Compound  Space group  System  Functional  Remark  Result
glassy Sn₀.₈₈Ge₀.₀₈Zn₀.₀₄O₁.₉₆  -  -  ML-r²SCAN+rVV10  a learned potential made the glass  energy of formation -1.72 eV atom⁻¹
rhombohedral YFO (YFeO₃)  R3c, #161  -  ML-HSE06, on the structure from r²SCAN+U  -  optical permittivity ε_opt 4.76
DyFeO3  P63cm  (11-20) surface  ML-r2SCAN meta-GGA  -  specific surface energy 1.06 J/m2
Ba3Ir on amorphous Al2O3  -  -  ML-r2SCAN meta-GGA  a learned potential made the glass  work of separation with slabs frozen at the interface geometry 2.05 J/m2